These calculated values have been blurred a little, so none is exact

{"formula": "ferroelectric orthorhombic hafnium oxide", "case": "F incorporated on the O sublattice complexed with a vacancy on the O sublattice (F_O–V_O)", "xc": "approximate HSE06", "Eb (positive means attraction) for Fermi level at the host's own trapped hole's level [eV]": -0.04}